Formula; Space group; System; Theory; Remark; Result
Fe2PdSi; F-43m; -; ML-r2SCAN meta-GGA; -; modulus of rigidity 51 GPa
VPd5Cu2; Pbam; Pd–Cu antisite pair, charge: 0; ML-r2SCAN meta-GGA; -; defect formation energy E_form of a closely spaced antisite pair 0.2 eV
AgGeF3; P-62c; -; ML-HSE06 hybrid DFT; -; predicted band gap E_g 4.0 eV
BiLuO4; I41md; -; ML-r2SCAN meta-GGA; -; static relative permittivity 17
MgAl4SiAs6; I-42d; at 300 K; ML-r2SCAN meta-GGA; -; lattice thermal conductivity κ_l in the absence of isotopic disorder 41 W/(m·K)
YPt3B(001); P4mm; -; ML-r2SCAN meta-GGA; -; WF 4.4 eV
amorphous Bi46Na39Hf15 oxide; -; -; ML-r²SCAN with HSE06's shift; "a learned potential made the glass; this method failed a lab check"; predicted E_g (Tauc) 3.2 eV
a-SiMgTiON (25.1 at.% Si, 10.9 at.% Mg, 4.4 at.% Ti, 38.7 at.% O and 20.8 at.% N); -; -; ML-HSE06 hybrid DFT; a learned potential made the glass; predicted E_g (with band tails) 3.3 eV